# ML estimates for known or invented materials (not first-principles results)

| formula | symmetry | system | functional | remark | result |
|---|---|---|---|---|---|
| InGeSe(0001) slab | No. 166 | - | an ML model of the study of adsorption in HSE06+D4 (starting from r²SCAN's structures) | - | ΔE<sub>ads</sub> of O (HSE06-D4) 2.8 eV |
| Ir(110)/1L MoSi<sub>2</sub>N<sub>4</sub> contact | - | - | ML-r²SCAN+rVV10 | - | unrelaxed separation energy per unit area 0.8 J/m2 |
| SeO<sub>2</sub> | No. 92 | neutral selenium-site vacancy (V<sub>Se</sub>), Se-rich growth conditions | ML-r²SCAN | - | formation energy E<sub>f</sub> 4.4 eV |
| monolayer PtSe2 on Os(0001) | - | - | ML-r²SCAN+rVV10 with HSE06 band edges | this method failed a lab check | φ<sub>Bn</sub> 1.1 eV |
| Ru(0001) bonded to TiB(210) (FeB type) | - | - | ML-r²SCAN+rVV10 | this method failed a lab check | work of separation W<sub>sep</sub> 5.0 J/m2 |
| glassy Si<sub>0.75</sub>Al<sub>0.25</sub>O<sub>0.957</sub>N<sub>0.612</sub> | - | - | ML-r²SCAN+rVV10 | a learned potential made the glass | mass density (ρ) 2.8 g/cm3 |
| Mg-Co-Cu compound Mg<sub>2</sub>Co<sub>3</sub>Cu | No. 166 | - | ML-r²SCAN | - | enthalpy of formation 0.0 eV atom⁻¹ |
| Zr<sub>3</sub>GeC<sub>2</sub> | No. 194 | - | ML-r²SCAN | - | plasma frequency 4.6 eV |
| ScPO<sub>4</sub>(110) [I4<sub>1</sub>/amd]/MgAl<sub>2</sub>O<sub>4</sub>(110) [Fd-3m] heterointerface | - | - | ML-r²SCAN+rVV10 with HSE06 band edges | - | hole barrier from the film into the substrate -0.7 eV |
| RbSc<sub>18</sub>Te<sub>21</sub> (rubidium scandium telluride) | No. 189 | - | ML-r²SCAN+rVV10 | - | enthalpy of formation -1.4 eV atom⁻¹ |
| Rb<sub>3</sub>PaU<sub>2</sub>O<sub>9</sub> (rubidium protactinium uranium oxide) | No. 164 | - | ML-r²SCAN | - | hole mass 31 m_0 |
| CaSn<sub>3</sub>/SiGe(110) contact | - | - | ML-r²SCAN with HSE06 band edges | this method failed a lab check | φ<sub>Bn</sub> 0.8 eV |
| Sc3GaAl3Ge2 | Cmcm | - | ML-r²SCAN | - | enthalpy of formation -0.6 eV atom⁻¹ |
| Ag-Ir compound AgIr | No. 187 | (0001) face | ML-r²SCAN | - | workfunction 4.2 eV |
| glassy Si<sub>19</sub>Sb<sub>62</sub>Te<sub>19</sub> (at.%) | - | - | ML-r²SCAN+D3 | a learned potential made the glass | energy of formation (E<sub>form</sub>) 0.1 eV atom⁻¹ |
| AlAs<sub>0.4375</sub>P<sub>0.5625</sub>/Hg<sub>0.3125</sub>Zn<sub>0.6875</sub>S<sub>0.0625</sub>Se<sub>0.9375</sub> on a (001) GaAs substrate | - | - | ML-HSE06 with spin–orbit coupling | this method failed a lab check | hole barrier from the first layer into the second layer -0.1 eV |
| FeBi<sub>2</sub>O<sub>4</sub> (iron bismuth oxide) | No. 135 | - | ML-HSE06 | - | ε<sub>∞</sub> 4.9 |
| Hg<sub>0.6875</sub>Mg<sub>0.3125</sub>Se/MgTe on a (001) AlAs<sub>0.4375</sub>Sb<sub>0.5625</sub> substrate | - | - | ML-HSE06 with spin–orbit coupling | this method failed a lab check | electron barrier from the first layer into the second layer 1.7 eV |
| Ti<sub>2</sub>Ga<sub>4</sub>C<sub>5</sub> (titanium gallium carbide) | No. 166 | - | ML-r²SCAN, quasi-harmonic to first order | - | mean linear thermal expansion coefficient at 300 K from r2SCAN 8 10⁻⁶/K |
| TaPd<sub>2</sub>Te<sub>2</sub> in bilayer form | - | - | ML-r²SCAN+rVV10 | this method failed a lab check | ideal work of separation 0.37 J/m2 |
| glassy Zr<sub>0.61</sub>Si<sub>0.39</sub>O<sub>0.478</sub>N<sub>1.015</sub> | - | - | ML-r²SCAN+rVV10 | a learned potential made the glass | Young's modulus E 157 GPa |
| ZnGa<sub>2</sub>O<sub>4</sub>(110) [Fd-3m]/SnO<sub>2</sub>(101) [P4<sub>2</sub>/mnm] heterointerface | - | - | ML-r²SCAN+rVV10 with HSE06 band edges | - | hole barrier from the film into the substrate 0.1 eV |
| CaInAl<sub>3</sub>Si<sub>5</sub>O<sub>16</sub> | No. 2 | - | ML-r²SCAN+rVV10 | - | hole mass 9 m_0 |
| Zr<sub>2</sub>Fe<sub>6</sub>CuO<sub>12</sub> (zirconium iron copper oxide) | No. 215 | - | ML-r²SCAN | - | plasma frequency 0.9 eV |
| Ti2Se3O | P-3m1 | - | ML-r²SCAN+rVV10 | - | elastic shear modulus 26 GPa |
| In<sub>0.25</sub>Ga<sub>0.75</sub>As/In<sub>0.125</sub>Al<sub>0.6875</sub>Ga<sub>0.1875</sub>As<sub>0.875</sub>P<sub>0.125</sub> on a (110) GaSb substrate | - | - | ML-HSE06 with spin–orbit coupling | this method failed a lab check | hole barrier from the first layer into the second layer 0.3 eV |
| stannite-type Cu<sub>2</sub>FeSnSe<sub>4</sub> | - | selenium-site vacancy (V<sub>Se</sub>), in the growth limit that most favours this defect | ML-r²SCAN with HSE06 band edges | further charges may be stable | energy of defect formation with the Fermi level at the gap centre 1.4 eV |
| YLuO<sub>3</sub> (yttrium lutetium oxide) | No. 62 | - | ML-r²SCANh | - | ε(0) 30 |
| C12H22Se2B2 | P-1 | - | ML-r²SCAN+rVV10 | - | predicted electronic band gap 3.9 eV |
| Sr<sub>4</sub>Sm<sub>2</sub>Bi<sub>4</sub>O<sub>15</sub> (strontium samarium bismuth oxide) | No. 7 | - | ML-r²SCAN | - | hole mass 1.5 m_0 |
| monolayer MoTe2 on In(001) | - | - | ML-r²SCAN+rVV10 with HSE06 band edges | this method failed a lab check | φ<sub>Bn</sub> 0.5 eV |
| glassy (SiO<sub>2</sub>)<sub>0.817</sub>(La<sub>2</sub>O<sub>3</sub>)<sub>0.077</sub>(B<sub>2</sub>O<sub>3</sub>)<sub>0.065</sub>(Al<sub>2</sub>O<sub>3</sub>)<sub>0.041</sub> | - | - | ML-r²SCAN+rVV10 | a learned potential made the glass | formation energy relative to the pure elements -3.0 eV atom⁻¹ |